Surrogate-model predictions for materials that may not exist

We ran ML-HSE06 on the point defect P_Na in Mg4NaP3 in No. 166 (remark: further charges may be stable) and found that its transition level above valence band (+1/0) is 0.9 eV. When the point defect Nd_i in matlockite-type ClNdO is calculated with ML-HSE06 (remark: further charges may be stable; 4f levels left out), the transition level above valence band (+1/0) is 4.9 eV. When the point defect Te_Zn in TeZn in No. 58 is calculated with ML-HSE06 (remark: further charges may be stable), the transition level above valence band (+1/0) is 0.4 eV. When Y on Zr's site in Zr3O3N2 in Cm is calculated with ML-r2SCAN with HSE06 band edges (remark: further charges may be stable), the transition level above valence band (+1/0) is 0.4 eV.